Surrogate-model predictions

In0.5Ga0.5As, with In and Ga in alternate (001) planes (the real alloy is mostly random), Be_Ga substitutional defect next to an interstitial F atom by ML-estimated HSE06 → complex binding energy, Be_Ga(-1) + F_i(-1) → Be_Ga–F_i(-2) -0.25 eV
quartz (SiO2) in P3221, complex of the Si vacancy and Y at a site normally held by Si at nearest-neighbour separation by ML-predicted HSE06 → defect-pair binding energy for Y_Si(0) + v_Si(0) → Y_Si–v_Si(0) 3.55 eV
rutile TiO2, La in place of one Ti atom paired with Mo replacing a Ti atom by ML-predicted HSE06 → binding energy associated with La_Ti(+1) + Mo_Ti(+2) → La_Ti–Mo_Ti(+3) 0.02 eV
wurtzite GaN, O substituting for N paired with Li at an interstitial site at nearest-neighbour distance by ML-HSE06 → energy gain upon O_N(+1) + Li_i(+1) + 2 e⁻ → O_N–Li_i(0) -0.33 eV
InGaZnO4 in P2/m, Mn at an interstitial site and Sc on the Ga sublattice on neighbouring sites, an ordered alloy by ML-HSE06 → binding energy for all-neutral constituents 0.2 eV
bixbyite In2O3, nearest-neighbor pair of Y replacing an In atom and Be at an In site by ML-estimated HSE06 → binding energy (positive if they attract) (between neutral defects) 0.28 eV
cubic InP in F-43m, Cd on In's site next to Na on In's site by ML-estimated HSE06 → fixed-charge binding energy (q = -1) 0.26 eV
bulk hexagonal BN, nearest-neighbour pair of the C_N substitutional defect and an interstitial Ni atom by estimated HSE06 → binding energy for C_N(-1) + Ni_i(0) → C_N–Ni_i(-1) 0.79 eV
polar orthorhombic HfO2 in Pca21, Sr in place of one Hf atom paired with a Li_i interstitial by surrogate HSE06 → energy gain upon Sr_Hf(-2) + Li_i(-1) → Sr_Hf–Li_i(-3) 0.25 eV
HfZrO4 in Pc, nearest-neighbour pair of the S-on-O substitution and Ge on the Hf sublattice, an ordered alloy by estimated HSE06 → binding energy (positive if they attract) (Ge_Hf(0) + S_O(+4) → Ge_Hf–S_O(+4)) 2.04 eV
monoclinic ZrO2 in P21/c, interstitial chromium beside tellurium on the oxygen site by ML-predicted HSE06 → binding energy (positive if they attract) (Te_O(0) + Cr_i(0) → Te_O–Cr_i(0)) 0.61 eV
β-Si3N4, nearest-neighbour pair of Zn substituting for Si and C occupying one Si site by ML-predicted HSE06 → pair binding energy at total charge -2 0.49 eV
4H-SiC, nearest-neighbour pair of the Al_C substitutional defect and substitutional B on the Si site by ML-estimated HSE06 → binding energy associated with Al_C(+2) + B_Si(-1) → Al_C–B_Si(+1) 2.62 eV
α-Al2O3 in R-3c, complex of an Al_O substitution and a Be atom at an interstitial site by ML-estimated HSE06 → binding energy (positive if they attract) (Al_O(-1) + Be_i(+2) → Al_O–Be_i(+1)) 2.5 eV
C in Fd-3m, Ga on C's site next to S on C's site by estimated HSE06 → charge-neutral pair binding energy 4.12 eV
tetragonal SrTiO3, single P atom replacing O adjacent to an interstitial C atom by ML-estimated HSE06 → complex binding energy for total charge +5 0.82 eV
hexagonal La2O3, C on O's site next to interstitial Be by ML-estimated HSE06 → binding energy (positive if they attract) (C_O(+4) + Be_i(+2) → C_O–Be_i(+6)) -0.76 eV
2H-WSe2 in P63/mmc, complex of the Se vacancy and a Co atom at an interstitial site by ML-estimated HSE06 → binding energy when E_F lies at the valence band's top 0.56 eV
rhombohedral LaAlO3 in R-3c, nearest-neighbor pair of substitutional zirconium on the lanthanum sublattice and substitutional boron on the aluminum sublattice by estimated HSE06 → complex binding energy, B_Al(0) + Zr_La(0) + e⁻ → B_Al–Zr_La(-1) 0.19 eV
beta-Ga2O3, complex of a Li interstitial and an O atom at an interstitial site by ML-predicted HSE06 → pair binding energy for a Fermi level at the host's own trapped hole's level -0.18 eV
zinc-blende ZnS, Ta on Zn's site next to interstitial O by estimated HSE06 → binding energy (positive if they attract) (Ta_Zn(+1) + O_i(0) → Ta_Zn–O_i(+1)) 0.41 eV
wurtzite AlN, nearest-neighbour configuration of an interstitial Al atom and substitutional Ge on the Al site by ML-estimated HSE06 → binding energy (positive if they attract) (Ge_Al(+1) + Al_i(+1) → Ge_Al–Al_i(+2)) 0.75 eV
wurtzite BeO, Mg on Be's site next to interstitial Cl by ML-HSE06 → binding energy (positive if they attract) (Mg_Be(-2) + Cl_i(-1) → Mg_Be–Cl_i(-3)) 1.01 eV
wurtzite ZnO in P63mc, nearest-neighbour configuration of one Ge atom in place of a host Zn atom and S at a site normally held by O by ML-HSE06 → binding energy of the neutral pair 0.17 eV
zinc-blende ZnSe in F-43m, nearest-neighbor pair of an iron atom at an interstitial site and phosphorus replacing a selenium atom by estimated HSE06 → binding energy for all-neutral constituents 2.17 eV
bixbyite Y2O3, B on Y's site next to interstitial O by ML-HSE06 → neutral binding energy 0.61 eV
bulk 2H-MoS2, B_Mo-O_S pair by ML-predicted HSE06 → binding energy (positive if they attract) (between neutral defects) 0.28 eV
cuprite Cu2O, Ti atom occupying a Cu site next to an extra, interstitial Be atom by estimated HSE06 → binding energy (attraction positive) for Ti_Cu(+1) + Be_i(+1) → Ti_Cu–Be_i(+2) -0.45 eV
fluorite CaF2, nearest-neighbour configuration of As on the Ca sublattice and O at an interstitial site by surrogate HSE06 → pair binding energy (As_Ca(-3) + O_i(-2) → As_Ca–O_i(-5)) -1.02 eV
zinc-blende GaAs, Si_As-Na_i pair by ML-HSE06 → binding energy when E_F lies at mid-gap 0.38 eV